Estimated by a model fitted to DFT

Formula, Symmetry, System, Method, Remark, Result
molybdenite (MoS2), P63/mmc, Hf in place of one Mo atom next to a vacancy on the S site, ML-predicted HSE06, -, binding energy (positive if they attract) (Hf_Mo(-2) + v_S(0) → Hf_Mo–v_S(-2)) 0.32 eV
wurtzite AlN, P63mc, nearest-neighbor pair of W in place of one Al atom and a Li_Al substitution, ML-HSE06, -, defect-pair binding energy for Li_Al(-2) + W_Al(0) → Li_Al–W_Al(-2) 0.28 eV
4H-SiC, -, interstitial In atom carrying total charge +3, ML-estimated HSE06, -, activation energy for migration 2.18 eV
zinc-blende BAs, -, Co_i defect directly beside an extra K atom between lattice sites, ML-estimated HSE06, -, binding energy (Fermi level at mid-gap) -0.26 eV
zircon (ZrSiO4), -, Al_Zr substitution next to Na on the Zr site, surrogate HSE06, -, energy gain upon Al_Zr(0) + Na_Zr(+1) → Al_Zr–Na_Zr(+1) 1.02 eV
HfO2, -, "interstitial As atoms carrying total charge +5, monoclinic", estimated r2SCAN, -, hopping barrier for long-range diffusion 2.83 eV
wurtzite GaN, -, interstitial Ta [+1], ML-estimated HSE06, -, kinetic barrier to long-range diffusion 1.45 eV
zinc-blende AlAs, F-43m, Cu atom occupying an Al site next to a missing As atom, ML-estimated HSE06, -, fixed-charge binding energy for Cu_Al(-2) + v_As(+1) → Cu_Al–v_As(-1) 1.59 eV
α-Al2O3, -, nearest-neighbor pair of S replacing an O atom and a Mg atom occupying an Al site, estimated HSE06, -, fixed-charge binding energy (q = -1) 0.01 eV
zinc-blende SiGe, -, "Bi_Ge-Be_i pair, an ordered alloy", surrogate HSE06, -, fixed-charge binding energy (q = +1) 0.31 eV
fcc Au, -, Cd_Au–V_Au pair, ML-predicted r2SCAN, -, long-range migration barrier 0.92 eV
GaAs, -, "Al(i) with charge -1, zinc-blende", ML-HSE06, -, migration barrier 1.14 eV
monoclinic ZrO2, -, Co interstitial paired with a single Y atom replacing Zr at nearest-neighbour distance, ML-HSE06, shallow levels aren't counted, position of the +2/+1 level above the VBM 1.4 eV
HfSiO4, -, "As interstitial, q = +5, zircon-type", ML-predicted HSE06, -, migration enthalpy 1.74 eV
β-Si3N4, -, As on Si's site next to Mg on Si's site, surrogate HSE06, shallow levels aren't counted, -1/-3 ionization level above the VBM 4.56 eV
wurtzite ZnO, -, vacancy of O next to interstitial Li, estimated HSE06, -, energy gain upon v_O(+2) + Li_i(+1) → v_O–Li_i(+3) -0.88 eV